Compound; Space group; Functional; Intraband plasma frequency [eV]
rhombohedral In2S2Zn3; No. 166; ML-DFT (r2SCAN); 4.4
hexagonal AsNi2U; No. 194; ML-DFT (r2SCAN); 1.8